Learned estimates of DFT results for materials that may not exist (not simulated directly)

Sr2NiPdAl4 (Amm2) / ML-r²SCAN / cohesive energy: 3.91 eV/atom
Ca4V9C19 (Cmmm) / ML-r²SCAN / cohesive energy: 6.34 eV/atom
TmSc3Cr3S3O12 (P21/c) / ML-r²SCAN / cohesive energy: 5.87 eV/atom
ZnTeH7C9O (Fmm2) / ML-r2SCAN+rVV10 / cohesive energy: 4.98 eV/atom
Sn3Zr3O10Se2 (Pc) / ML-r²SCAN / cohesive energy: 5.91 eV/atom
Y2Sc2B2P4O16(OH)2 (P21/c) / ML-r²SCAN / cohesive energy: 6.18 eV/atom
MgIn2GeP4 (I-4) / ML-r²SCAN / cohesive energy: 3.35 eV/atom
Ca2GeB2C2O10 (P-1) / ML-r²SCAN / cohesive energy: 6.06 eV/atom